Machine-learning estimates, not calculations

{"formula": "Fm-3m Ba2MgWO6(100) on Fd-3m C(100)", "xc": "estimated r²SCAN+rVV10", "work of separation [J m-2]": 3}
{"formula": "cubic FeCo(110) on top of fcc Cu(111)", "xc": "estimated r²SCAN+rVV10", "work of separation [J m-2]": 3.7}
{"formula": "Cmcm NbB(001) on R-3c GaF3(0001)", "xc": "estimated r²SCAN+rVV10", "remark": "this method failed a lab check: work of separation", "work of separation [J m-2]": 2.5}
{"formula": "cubic ScPt3(100) on top of C15 YPt2(110)", "xc": "estimated r²SCAN+rVV10", "work of separation [J m-2]": 3.5}
{"formula": "tetragonal BaCu2O2(100) on top of monoclinic YTaO4(001)", "xc": "estimated r²SCAN+rVV10", "work of separation [J m-2]": 1.1}
{"formula": "monoclinic ZrTe3(10-1) on top of orthorhombic Ru5Si3(110)", "xc": "estimated r²SCAN+rVV10", "work of separation [J m-2]": 2.6}
{"formula": "hexagonal Tm(0001) on top of hexagonal YGa2(10-11)", "xc": "estimated r²SCAN+rVV10", "work of separation [J m-2]": 2.5}
{"formula": "Fd-3m ScNi2(100) on P-6m2 NbN(10-10)", "xc": "estimated r²SCAN+rVV10", "work of separation [J m-2]": 3.2}
{"formula": "trigonal ZrS2(0001) on top of trigonal Li2ZrF6(10-11)", "xc": "estimated r²SCAN+rVV10", "work of separation [J m-2]": 0.2}
{"formula": "tetragonal NbP(001) on top of cubic Nb3Ge(100)", "xc": "estimated r²SCAN+rVV10", "work of separation [J m-2]": 4.4}
{"formula": "tetragonal TiAl3(101) on top of orthorhombic HfSi2(001)", "xc": "estimated r²SCAN+rVV10", "work of separation [J m-2]": 3.1}
{"formula": "cubic FeNi3(110) on top of AlB2-type ThNi2(0001)", "xc": "estimated r²SCAN+rVV10", "work of separation [J m-2]": 4.9}
{"formula": "hexagonal NiSb(10-11) on top of hexagonal LaGa2(10-11)", "xc": "estimated r²SCAN+rVV10", "work of separation [J m-2]": 2.2}
{"formula": "Pmn21 WTe2(001) on P63/mmc Zr(10-10)", "xc": "estimated r²SCAN+rVV10", "work of separation [J m-2]": 1.7}
{"formula": "hexagonal MnAs(10-10) on top of L21 Co2FeAl(100)", "xc": "estimated r²SCAN+rVV10", "work of separation [J m-2]": 2.9}
{"formula": "rhombohedral BiAlO3(11-20) on top of cubic Li2Te(110)", "xc": "estimated r²SCAN+rVV10", "work of separation [J m-2]": 1}
{"formula": "film of Sb(0001) on orthorhombic perovskite-structured LaInO3(010)", "xc": "estimated r²SCAN+rVV10", "remark": "this method failed a lab check: a work of adhesion's change between two substrates", "work of separation [J m-2]": 1.2}
{"formula": "tetragonal FeNi(001) on top of orthorhombic ScAlO3(100)", "xc": "estimated r²SCAN+rVV10", "remark": "this method failed a lab check: work of separation", "work of separation [J m-2]": 2.5}
{"formula": "cubic TaIr3(100) on top of tetragonal LaCuOSe(101)", "xc": "estimated r²SCAN+rVV10", "remark": "this method failed a lab check: work of separation", "work of separation [J m-2]": 2.5}
{"formula": "cubic SiC2N4(100) on top of rhombohedral Ba2PCl(10-14)", "xc": "estimated r²SCAN+rVV10", "work of separation [J m-2]": 0.9}
{"formula": "Fm-3m ThSe(100) on P-3m1 Li2CeP2(10-11)", "xc": "estimated r²SCAN+rVV10", "remark": "this method failed a lab check: work of separation", "work of separation [J m-2]": 1.1}
{"formula": "Fm-3m Pd(110) on C2/m CuAl(10-1)", "xc": "estimated r²SCAN+rVV10", "work of separation [J m-2]": 4.9}
{"formula": "Co(0001) on B-ended AlB2(0001) (aluminium diboride structure)", "xc": "estimated r²SCAN+rVV10", "remark": "this method has passed no lab check, and failed one on pairs that react", "work of separation [J m-2]": 4.2}
{"formula": "cubic LaNi2(110) on top of rhombohedral Ca2PI(10-14)", "xc": "estimated r²SCAN+rVV10", "remark": "this method failed a lab check: work of separation", "work of separation [J m-2]": 1}
{"formula": "Pm-3m ZrRh3(100) on Fddd TiSi2(111)", "xc": "estimated r²SCAN+rVV10", "work of separation [J m-2]": 5}
{"formula": "body-centered tetragonal In(001) on top of trigonal SrMg2N2(10-11)", "xc": "estimated r²SCAN+rVV10", "remark": "this method failed a lab check: work of separation", "work of separation [J m-2]": 0.8}
{"formula": "film of Ga(010) on VSi-terminated A15-structured V3Si(001)", "xc": "estimated r²SCAN+rVV10", "remark": "this method has passed no lab check, and failed one on pairs that react", "work of separation [J m-2]": 3}
{"formula": "Ir(001) on TaN(11−20) (ε-TaN structure)", "xc": "estimated r²SCAN+rVV10", "remark": "this method has passed no lab check, and failed one on pairs that react", "work of separation [J m-2]": 3}
{"formula": "K(110) on BaO-ended BaTiO3(001) (cubic perovskite structure)", "xc": "estimated r²SCAN+rVV10", "remark": "this method failed a lab check: a work of adhesion's change between two substrates", "work of separation [J m-2]": 0.2}
{"formula": "I4/mcm W2B(001) on F-43m ZnTe(100)", "xc": "estimated r²SCAN+rVV10", "remark": "this method failed a lab check: work of separation", "work of separation [J m-2]": 2.2}
{"formula": "hexagonal Dy(0001) on top of tetragonal NbP(101)", "xc": "estimated r²SCAN+rVV10", "work of separation [J m-2]": 4}
{"formula": "α-Pt2Si(112) on top of cubic SrTiO3(110)", "xc": "estimated r²SCAN+rVV10", "remark": "this method failed a lab check: work of separation", "work of separation [J m-2]": 1.3}